Predictions of a model fitted to DFT for real and hypothetical materials.

At the ML-r²SCAN+rVV10 level, Y2La2PC [P4/nmm] shows a plasma energy of 2.9 eV.
According to ML-r²SCAN+rVV10, AlLa4Ba5Sb2I8 [R3m] has a plasma energy of 1.8 eV.
According to ML-r2SCAN meta-GGA, Pd8V3TiCa3 [R-3m] has a plasma energy of 2.2 eV.
At the ML-r2SCAN meta-GGA level, Th2TaNbZn4Ru6 [F-43m] shows a plasma energy of 2.2 eV.